{"formula": "PoNbO4", "sg": "I4_1md", "xc": "ML-hybrid DFT (HSE06)", "predicted electronic band gap [eV]": 0.0}
{"formula": "Ag18NiN6Se5O18", "sg": "P1", "xc": "ML-hybrid DFT (HSE06)", "predicted electronic band gap [eV]": 1.2}
{"formula": "Dy2Y2SiTe4MoO19", "sg": "I4_1/acd", "xc": "an ML model of an optimally tuned hybrid with spin-orbit coupling", "remark": "4f levels left out", "predicted electronic band gap [eV]": 4.7}
{"formula": "ZnNi4NbO8", "sg": "R3m", "xc": "ML-hybrid DFT (HSE06)", "predicted electronic band gap [eV]": 0.1}
{"formula": "HgP2N4", "sg": "Fd-3m", "xc": "ML-hybrid DFT (HSE06)", "predicted electronic band gap [eV]": 2.9}
{"formula": "ZnGa4As4Te", "sg": "I-4", "xc": "ML-hybrid DFT (HSE06)", "predicted electronic band gap [eV]": 1.4}
{"formula": "MgSiPd4Sc2O8", "sg": "P3", "xc": "ML-hybrid DFT (HSE06)", "predicted electronic band gap [eV]": 0.0}
{"formula": "BaCaMg2Ta2N6", "sg": "Amm2", "xc": "ML-hybrid DFT (HSE06)", "predicted electronic band gap [eV]": 2.0}
{"formula": "NaLi3Mn2V2O9", "sg": "P1", "xc": "ML-hybrid DFT (HSE06)", "predicted electronic band gap [eV]": 3.3}
{"formula": "LaZnAl3As4O", "sg": "P3m1", "xc": "ML-DD-r²SCANH with spin-orbit coupling", "predicted electronic band gap [eV]": 1.8}
{"formula": "GaAl2Sb3", "sg": "Cc", "xc": "ML-DD-r²SCANH with spin-orbit coupling", "predicted electronic band gap [eV]": 1.5}
{"formula": "Pb2Bi2Te4Se", "sg": "P-3m1", "xc": "ML-HSE06+D3", "predicted electronic band gap [eV]": 0.8}
{"formula": "Rb4CuGaTe4", "sg": "I222", "xc": "ML-hybrid DFT (HSE06)", "predicted electronic band gap [eV]": 2.2}
{"formula": "Ca2GeSe4", "sg": "Pnma", "xc": "ML-DD-r²SCANH with spin-orbit coupling", "predicted electronic band gap [eV]": 3.5}
{"formula": "ZnCr2Te4", "sg": "Cmcm", "xc": "ML-hybrid DFT (HSE06)", "predicted electronic band gap [eV]": 0.0}
{"formula": "Cs2Lu2Sb2S", "sg": "C222", "xc": "ML-hybrid DFT (HSE06)", "predicted electronic band gap [eV]": 1.0}